Surrogate-model predictions for materials that may not exist:

Mg$_{4}$PtO$_{6}$ (R$\bar{3}$c), (01$\bar{1}$2) facet, from the bulk band edges by ML-DFT-HSE06 => ionization potential 5.55 eV
Ra4B2ON4 (Cmce), (001) surface, from the bulk band edges by ML-DFT-r2SCAN => ionization potential 2.93 eV
BaZnPtTe$_{3}$ (Pmc2$_{1}$), (100) facet, from the bulk band edges by ML-DFT-HSE06 => ionization potential 4.66 eV
KNa$_{2}$Bi$_{3}$O$_{6}$ (I4$_{1}$/amd), (100) facet, from the bulk band edges by ML-DFT-HSE06 => ionization potential 4.94 eV
plumbic oxide (Pbcn), (010) facet, from the bulk band edges by ML-DFT-r2SCAN => ionization potential 7.69 eV
Li$_{3}$PaGe$_{2}$Se$_{6}$ (C2/m), (10$\bar{1}$) facet, from the bulk band edges by ML-DFT-HSE06 => ionization potential 5.25 eV
dilanthanum trisulfide (Fddd), (010) facet, from the bulk band edges by ML-DFT-r2SCAN => ionization potential 5.42 eV
BeSe$_{2}$O$_{5}$ (Pbcn), (101) facet, from the bulk band edges by ML-DFT-HSE06 => ionization potential 7.14 eV